These calculated values have been blurred a little, so none is exact

Within approximate HSE06, the H_i–Sc_Zr pair in baddeleyite (ZrO2) is found to have a binding energy E_b for (Sc_Zr–H_i)¹⁺ from Sc_Zr⁰ + H_i¹⁺ (energy released on pairing) of 0 eV.
Au on Si's site next to interstitial vanadium (V, which isn't a vacancy) in diamond cubic Si (Fd-3m) was studied in approximate HSE06, where its binding energy E_b for (Au_Si–vanadium_i)¹⁺ from Au_Si⁰ + vanadium_i¹⁺ (energy released on pairing) equals 1.17 eV.
Within approximate HSE06, the F_i–N_O pair in bixbyite In2O3 (remark: N_O–F_i(0) can rearrange into a lower defect; the host may rearrange around N_O–F_i(0); N_O–F_i can rearrange into a lower defect) is found to have an acceptor ionization energy (0/1-) of 2.67 eV.
Within approximate HSE06, the Sn_Ga–Ga_As pair in GaAs (remark: Ga_As–Sn_Ga(0) can rearrange into a lower defect) is found to have a binding energy E_b for neutral defects (energy released on pairing) of 1.13 eV.
The S_O–Ca_Hf pair in m-HfO2 was studied in approximate HSE06, where its binding energy E_b for (Ca_Hf–S_O)²⁻ from Ca_Hf²⁻ + S_O⁰ (energy released on pairing) equals 0.31 eV.
The Ti_Si–S_C pair in 4H-SiC was studied in approximate HSE06, where its (2+/1+) thermodynamic transition level above the valence band edge equals 2.04 eV.
Within approximate HSE06, a vacancy of O next to a vacancy of O in MgO (Fm-3m) is found to have a (3+/2+) thermodynamic transition level above the valence band edge of 2.23 eV.
B on Si's site next to Mg on Si's site in β-Si3N4 (P63/m) was studied in approximate HSE06 (remark: the host may rearrange around B_Si–Mg_Si(+1)), where its (1+/0) thermodynamic transition level above the valence band edge equals 0.1 eV.
Within approximate HSE06, the Zn_Ga–Be_Ga pair in GaN is found to have a binding energy E_b for Fermi energy at mid-gap (energy released on pairing) of -0.59 eV.
The V_Te–V_Te pair in CdTe was studied in approximate HSE06, where its binding energy E_b for (V_Te–V_Te)⁰ from V_Te⁰ + V_Te⁰ (energy released on pairing) equals 0.78 eV.
The Hf_Ga–C_O pair in beta-Ga2O3 (C2/m, no. 12) was studied in approximate HSE06, where its binding energy E_b for neutral defects (energy released on pairing) equals 0.39 eV.
Within approximate HSE06, Ar migration by the interstitial mechanism in AlAs (F-43m) (zinc-blende, charge 0) is found to have a migration barrier for 3D diffusion of 1.18 eV.
Within approximate HSE06, the V_W–V_W pair in 2H-WSe2 is found to have a binding energy E_b for neutral defects (energy released on pairing) of 2.9 eV.
Within approximate HSE06, the Si_Y–Al_Y pair in cubic Y2O3 (Ia-3, no. 206) is found to have a binding energy E_b for (Al_Y–Si_Y)²⁺ from Al_Y¹⁺ + Si_Y¹⁺ (energy released on pairing) of 0.94 eV.
The V_O–Sc_Ce pair in ceria (CeO2) (Fm-3m, no. 225) was studied in approximate HSE06 (remark: a lower state of Sc_Ce–v_O(0) may be missing; a lower state of v_O(0) may be missing), where its binding energy E_b for neutral defects (energy released on pairing) equals 2.69 eV.
Vacancy-mediated gold diffusion on the niobium sublattice in Nb was studied in approximate r²SCAN, where its migration barrier for 3D diffusion equals 1.31 eV.
As on N's site in wurtzite AlN (P63mc) was studied in approximate HSE06 (remark: As_N can rearrange into a lower defect), where its (1+/0) thermodynamic transition level above the valence band edge equals 1.71 eV.
Within approximate HSE06, the H_i–Be_Ga pair in GaSb (remark: at or just beyond a band edge in HSE06) is found to have a (0/2-) thermodynamic transition level above the valence band edge of 0.91 eV.
Within approximate HSE06, the point defect V_O in theta-Al2O3 is found to have an acceptor ionization energy (0/1-) of 6.62 eV.
C migration by the interstitial mechanism in TiO2 (P42/mnm) (rutile, charge +4) was studied in approximate r²SCAN, where its [0 0 1] migration barrier equals 0.94 eV.
Within approximate HSE06, the H_i–C_Si pair in α-quartz SiO2 (P3_221, no. 154) is found to have a binding energy E_b for (C_Si–H_i)¹⁻ from C_Si⁰ + H_i¹⁻ (energy released on pairing) of 1.47 eV.
The N_O–Al_Sc pair in C-type Sc2O3 was studied in approximate HSE06 (remark: the host may rearrange around Al_Sc–N_O(+3)), where its binding energy E_b for (Al_Sc–N_O)³⁺ from Al_Sc⁰ + N_O³⁺ (energy released on pairing) equals 1.26 eV.
Within approximate r²SCAN, vacancy-mediated tin diffusion on the titanium sublattice in TiSi2 (Fddd, no. 70) (C54) is found to have a [1 0 1] migration barrier of 4.16 eV.
Within approximate HSE06, F on O's site next to F on O's site in α-SnO (P4/nmm) is found to have a binding energy E_b for (F_O–F_O)²⁺ from F_O¹⁺ + F_O¹⁺ (energy released on pairing) of 0.3 eV.